Approximate values from a learned model

We ran ML-r2SCAN with HSE06 band edges on a silicon vacancy in SiTiO4 [I41md, #109] (remark: further charges may be stable) and found that its transition level above valence band (+1/0) is 0.65 eV.